Predictions of a model fitted to DFT for known or invented materials (not first-principles results).

## Sr14Zr3MnIn21N15 (I4/mmm), (112) surface
ML-r2SCAN results
workfunction: 2.95 eV

## cobalt aluminide (110) bonded to lithium tantalate (11−20) (lithium niobate structure)
ML-r²SCAN+rVV10 results
remark: this method failed a lab check
work of separation: 1.56 J/m2